Estimated by a model fitted to DFT

crystal, space group, system, method, remark, result
ordered Hf₀.₅Zr₀.₅O₂, No. 7, "B_Zr–Y_Zr pair, compositionally ordered alloy", estimated HSE06, shallow levels aren't counted, (4−/2−) thermodynamic transition level above the valence band edge 5.5 eV
α-aluminum(III) oxide, No. 167, S_O–Liᵢ pair, estimated HSE06, -, "pair binding energy (S_O (q = 0) + Liᵢ (q = +1) → (S_O–Liᵢ) (q = +1), positive = bound) 0.17 eV"
monoclinic zirconium(IV) oxide, -, Clᵢ–Fᵢ pair, surrogate HSE06, shallow levels aren't counted, (+/2+) thermodynamic transition level above the valence band edge 0.61 eV
beta-gallium sesquioxide, No. 12, Ge_Ga–Feᵢ pair, ML-HSE06, shallow levels aren't counted, (+/2+) thermodynamic transition level above the valence band edge 3.29 eV
InP, F-43m, "Pd migration by the interstitial mechanism, zinc-blende, charge +2", surrogate r2SCAN, -, migration barrier 0.9 eV
monoclinic hafnium(IV) oxide, -, Br_O–Se_O pair, surrogate HSE06, shallow levels aren't counted, (3+/5+) thermodynamic transition level below the conduction band edge 4.71 eV
aluminium nitride, -, Lu_Al–V_N pair, ML-estimated HSE06, shallow levels aren't counted, (2+/3+) thermodynamic transition level above the valence band edge 0.71 eV
beta-carborundum, -, Au_C–V_C pair, estimated HSE06, -, "pair binding energy (Au_C (q = -1) + V_C (q = 0) → (Au_C–V_C) (q = -1), positive = bound) 3.48 eV"